compound	functional	interface energy [J/m²]
RuAl on AlN(000-1)	ML-r2SCAN meta-GGA	2.61
film of TiIr3 on Si(001), with In segregated at the interface	ML-r2SCAN meta-GGA	0.05
LaSi2 on CdSe(0001)	ML-r2SCAN meta-GGA	-1.36
NiP3 on Si(110), with segregated H	ML-r2SCAN meta-GGA	0.66
film of V3Ge on SiGe(001)	ML-r2SCAN meta-GGA	1.00
film of AgZn on GaN(10-10)	ML-r2SCAN meta-GGA	1.37
film of TiCo2Ga on ZnS(110)	ML-r2SCAN meta-GGA	0.91
HfRh3 on 3C-SiC(001)	ML-r2SCAN meta-GGA	1.44
film of Ni4B3 on AlGaN2(000-1)	ML-r2SCAN meta-GGA	1.94
film of HfN on Ga2AsSb(001)	ML-r2SCAN meta-GGA	1.09
film of Nb3Te on AlGaN2(10-10)	ML-r2SCAN meta-GGA	1.16
film of PdSi on H-terminated diamond(001)	ML-r2SCAN meta-GGA	1.41
WGe2 on AlGaN2(10-10)	ML-r2SCAN meta-GGA	2.04
film of Pd2B on InAs(001)	ML-r2SCAN meta-GGA	0.54
film of TiSb2 on c-BN(001)	ML-r2SCAN meta-GGA	3.82
film of PdIn on InAlAs2(001)	ML-r2SCAN meta-GGA	0.84